Surrogate-model predictions

estimated r2SCAN+rVV10 predicts that Ca(001) on Sc2O3(110) (bixbyite structure) (remark: this method failed a lab check: a work of adhesion's change between two substrates) has an ideal work of separation of 1.2 J m-2.